# Output of a DFT surrogate for possibly hypothetical materials (not first-principles results)

ML-rev-vdW-DF2 run on Sb4Se3 (R-3m, no. 166) finished: predicted energy band gap = 0.0 eV
ML-r2SCAN+rVV10 with HSE06 band edges run on ordered Cd0.25Mg0.75Se (P-4m2, no. 115), Se-on-Mg antisite defect (remark: further charges may be stable) finished: (0/1+) charge transition level above the VBM = 0.8 eV
ML-r2SCAN+rVV10 with HSE06 band edges run on C2/m CuAl(10-1) on F-43m BeS(110) (remark: this method failed a lab check) finished: electron Schottky barrier = 1.5 eV
ML-r2SCAN+rVV10 run on As(0001) contact to ML ZrS2 finished: unrelaxed separation energy per unit area = 0.3 J/m2
ML-r2SCAN+rVV10 run on Y7IrSe5 (Cmc2_1, no. 36), (100) surface plane finished: E_surf = 1.0 J/m2
ML-r2SCAN+rVV10 run on amorphous Ga42S23Te35 (remark: a learned potential made the glass) finished: mass density = 4.8 g/cm3
ML-HSE run on PS (P2_1/c, no. 14), (11-2) surface plane, from the bulk band edges finished: VBM depth below vacuum = 6.5 eV
ML-r²SCAN run on Ti2OsPtSb2 (C2) finished: K_0 = 159 GPa
ML-r²SCAN run on RuZn3 on CdTe(110) finished: areal energy density of the interface = 0.8 J/m2
ML-r2SCAN+rVV10 run on Ba3Sr2Sb2I2O9 (Imma, no. 74) finished: shear modulus μ = 40 GPa
ML-r²SCAN run on Mo12Ag6In (R-3, no. 148), (5-3-22) surface plane finished: vacuum work function = 4.3 eV
ML-HSE06 with spin-orbit coupling run on anhydrous calcium sulfate (Cmcm, no. 63) finished: predicted energy band gap = 8.1 eV
ML-r²SCAN run on Sr10Al4Mo6O (Immm, no. 71) finished: predicted energy band gap = 0.0 eV
ML-r²SCAN run on Ca6Pt2O (P21/c), neutral O vacancy, O-rich finished: defect formation energy = 6.2 eV
ML-PBEsol + spin-orbit coupling run on Ta2Mn3N5 (Immm, no. 71) finished: bulk resistivity at room temperature = 76 micro-ohm cm
ML-r2SCAN+rVV10 with HSE06 band edges run on tetragonal NbP(101)/hexagonal AlN(10-10) contact (remark: this method failed a lab check) finished: electron Schottky barrier = 2.6 eV
ML-r²SCAN run on Ca3PbO (Pm-3m, no. 221), (111) surface plane, from the bulk band edges finished: VBM depth below vacuum = 3.5 eV
ML-r2SCAN+rVV10 with HSE06 band edges run on P63/mmc Ru(10-10) on Cmc21 Si2N2O(010), fit 2 (remark: this method failed a lab check) finished: electron Schottky barrier = 4.2 eV
ML-r²SCAN run on Mg2TiBe2SiO8 (I4122), (321) surface finished: VBM depth below vacuum = 6.5 eV
ML-r2SCAN+rVV10 run on KSnCa3Co8GaGe7 (I4mm, no. 107), (001) surface plane finished: E_surf = 0.3 J/m2
ML-r²SCAN run on CaTiN2 (P2/c), (100) surface finished: VBM depth below vacuum = 3.0 eV
ML-r2SCAN+rVV10 run on amorphous Zn48In22Sn19Hf11 oxide (remark: a learned potential made the glass) finished: ΔE_f = -1.9 eV atom⁻¹
ML-r²SCAN run on Pd3Tc gate on Al2O3 (remark: a learned potential made the glass; this method failed a lab check) finished: effective gate work function φ_m,eff = 4.8 eV
ML-r²SCAN run on Tl10ZnPd (Pc), (011) surface finished: E_surf = 0.3 J/m2